ML-RPBE predicts that the (201) Er₄Se₃Si surface in Cmmm, no. 65 has a N adsorption energy (RPBE) of -0.5 eV.
ML-RPBE predicts that the (010) AgFeS₂ surface in Ibam, no. 72 has an adsorption energy of OH calculated with the RPBE functional of 1.2 eV.
ML-r2SCAN meta-GGA predicts that the (0001) Fe₄Ge₂In₃Pd surface in P3̄m1, no. 164 has a r²SCAN ΔE_ads(H) of -0.3 eV.
ML-RPBE gives the (101) surface of BaZnSn2 in Cmcm a H adsorption energy (RPBE) of 0.1 eV.